Throughout this document, values are a machine-learned model's estimates of what the named functional would produce, not calculations or measurements. Some random noise has been added.

For diamond-cubic Ge containing a single Al interstitial attached to the Mg4V cluster, the attachment energy (one extra neutral interstitial joining a neutral cluster, positive if bound) at the ML-estimated hybrid DFT (HSE06) level of theory is 4.1 eV.
Note that the ML-estimated hybrid DFT (HSE06) cumulative binding energy for a vacancy with two Ga on neighbouring lattice sites in diamond-cubic Ge (Fd-3m) (remark: all defects neutral) is about 1.15 eV.
The ML-estimated hybrid DFT (HSE06) result for the pair binding energy for neutral pair from neutral constituents (positive if bound) of a palladium–indium defect pair (Pd_Ge–In_Ge) in zinc-blende Si0.5Ge0.5 (modeled as an ordered alloy) is 0.3 eV.
Here the binding energy Eb (energy cost of separating the pair) for neutral pair from neutral constituents for a vanadium interstitial adjacent to a Pd substitutional on Ge in zinc-blende Si₀.₅Ge₀.₅ (ordered arrangement of the alloy atoms) is given by ML-estimated hybrid DFT (HSE06) as 1.9 eV.
As for an extra Cl atom between lattice sites trapped by a vacancy whose nearest neighbours include one In in diamond cubic Si (Fd-3m, cubic), the neutral-interstitial binding energy with ML-estimated hybrid DFT (HSE06) comes out at about 3.5 eV.
Here the pair binding energy (neutral defects, positive means attraction) for Si-site Be next to Si-site C in zinc-blende Si₀.₅Ge₀.₅ (atomically ordered alloy) is given by ML-estimated hybrid DFT (HSE06) as about 0.5 eV.
ML-estimated hybrid DFT (HSE06) | substitutional Ru on the Si site next to substitutional Be on the Si site in zinc-blende Si0.5Ge0.5 (F-43m, ordered alloy phase) | binding energy E_b (neutral defects, energy released on pairing) | 0.09 eV
The ML-estimated hybrid DFT (HSE06) prediction for the binding energy for neutral defects (isolated defects minus complex) of F replacing Si adjacent to Nb replacing Si in zinc-blende SiGe (F-43m, ordered alloy phase) is about 1.72 eV.
The binding energy (positive if they attract) (between neutral defects) for the Au_i–Ag_Si pair in diamond cubic silicon, according to ML-estimated hybrid DFT (HSE06), is 1.56 eV.
According to ML-estimated hybrid DFT (HSE06), the binding energy of the complex (neutral pair from neutral constituents, positive if bound) for the Zr-W pair (Zr_Ge–W_i) in diamond-cubic Ge (Fd-3m) equals 1.9 eV.
